Estimates, from a fitted model

# ML-estimated bandgap [eV]; ML-estimated static dielectric constant; ML-estimated modulus of rigidity [GPa]; ML-estimated Debye temperature θ_D [kelvin]; ML-estimated volume per atom [Å³]
Ti0.96Sb0.04O2 is 3.23, 61, 93, 702, 10.84
HfS1.4Se0.6 is 1.65, 25.5, 26.8, 217, 23.1
Mn0.1Fe0.9N2C2S2 (C2/m, monoclinic) is 3.24, 6.6, 12.8, 262, 17.39
Rb2.92Cs0.08Sb2Cl9 is 2.82, 12.7, 7.6, 166, 31.9
As5P4 is 0.15, 16.4, 22.8, 251, 21.1
Tl0.6Ca0.4Mg0.46Ti0.54Si2O6 is 3.79, 10.7, 56, 528, 12.87
SrMnO2 is 2.68, 14.3, 54, 414, 14.10
Eu2ScInTe5 is 0.92, 16.9, 18.8, 171, 32.1
BaCa2P2 is 2.16, 13.8, 25.2, 294, 30.5
RbP(SeO4)2 is 4.43, 8.4, 17.6, 278, 15.14
CaKF3 is 10.86, 7.1, 28.1, 419, 16.75
Y2MnCo0.2Ni0.8O6 is 1.58, 16.5, 78, 489, 10.87
Mn3B2S5.97Se0.03 is 2.51, 10.6, 27.8, 329, 17.84
In0.9CuSe2Ga0.1 is 1.06, 11.9, 22.5, 226, 24.0
Ag2SiCdO4 is 2.38, 9.0, 17.7, 233, 13.70
boron bismuthide is 0.75, 14.1, 55, 286, 20.4